Output of a DFT surrogate for materials that may not exist (not simulated directly):

With ML-r2SCAN+rVV10, we obtain for a-Si0.51B0.32Al0.08Sr0.09O1.14N0.38 (remark: a learned potential made the glass) a formation energy E_f of -2.4 eV/atom. With ML-r²SCAN, we obtain for a-W70Si22Ni8 (remark: a learned potential made the glass) a formation energy E_f of 0.2 eV/atom.